Fe4HgZnSn2S8 in No. 5 by ML-GW (G₀W₀@HSE06) -> predicted energy gap 1.41 eV
Fr2KGdCl6 in Fm-3m by ML-HSE06 -> predicted energy gap 6.34 eV
Sr3LaSb3 in No. 198 by ML-HSEsol -> predicted energy gap 1.20 eV
Sc2Te2S in No. 2 by ML-HSE06 -> predicted energy gap 0.84 eV
C8H3ClO4Zn in No. 9 by ML-HSE06 -> predicted energy gap 4.28 eV
ZnSCl2 in No. 1 by ML-HSE06 -> predicted energy gap 3.99 eV
LiY2CuAs4 in No. 14 by an ML model of an optimally tuned hybrid with spin-orbit coupling -> predicted energy gap 0.48 eV
Sr2Mo3O8 in No. 65 by ML-HSE06 -> predicted energy gap 0.81 eV
InGe26Te27 in No. 225 by ML-HSEsol -> predicted energy gap 0.00 eV
Be3B8O6N6 in No. 25 by ML-HSE06 -> predicted energy gap 5.39 eV
La2InCl7 in No. 62 by ML-HSE06 -> predicted energy gap 4.07 eV
La3BiO4F4 in No. 38 by ML-HSE06 -> predicted energy gap 5.11 eV
PbAg2Cl4 in No. 55 by ML-HSE06 -> predicted energy gap 3.60 eV
ScRhW3O12 in R-3 by ML-HSE06 -> predicted energy gap 3.82 eV
TiNb6S8 in No. 2 by ML-GW (G₀W₀@HSE06) -> predicted energy gap 0.23 eV
K3Li3Ta2S8 in No. 15 by ML-HSE06 -> predicted energy gap 3.57 eV
K2CrSbSe9 in No. 121 by ML-HSE06 -> predicted energy gap 1.84 eV
BaZnSnSe4 in Cc by ML-HSE06+D3 -> predicted energy gap 2.53 eV
Ga3SiCN3 in Pm by ML-HSE06 -> predicted energy gap 3.82 eV
GaZrNbO6 in P321 by ML-HSE06 -> predicted energy gap 4.75 eV
RbTlCl4 in No. 62 by ML-HSE06 -> predicted energy gap 3.65 eV
CsDySb2Se5 in Pnma by ML-HSE06+D3 (remark: 4f levels left out) -> predicted energy gap 1.63 eV
Al53As in No. 216 by ML-HSE06 -> predicted energy gap 0.00 eV
FrSr4O8 in No. 12 by ML-HSE06 -> predicted energy gap 2.61 eV